Properties predicted by machine learning for materials that may not exist (not calculations):

Ir4Mn3Ni (Pmmm)
functional: ML-r2SCAN
reflectance dip wavelength: 628 nm

Rh2Ru5B4 (Fmmm)
functional: ML-r2SCAN
ε_2^inter(2 eV): 22.8

C5Ti6 (C2/m)
functional: ML-r2SCAN
absorption cross section per unit volume of a small sphere in water from 400 to 700 nm: 12.8 μm²/μm³

Ba8FO6Rb2Sb7 (Cm)
functional: ML-r2SCAN+rVV10
elastic constant C44: 16.3 GPa

Mo2NbSnY4 (Imma)
functional: ML-r2SCAN+rVV10
633 nm reflectance: 53.5 %

F2HfO (P4/mmm)
functional: ML-r2SCAN shifted to the HSE06 gap
n(0): 1.71

Na2Nb2O7Sr (Cmcm)
functional: ML-r2SCAN
effective mass of holes in the c direction: 4.1 m_e

AgScTiS4 (Imma)
functional: ML-r2SCAN
vibrational energy at 0 K: 38.4 meV/atom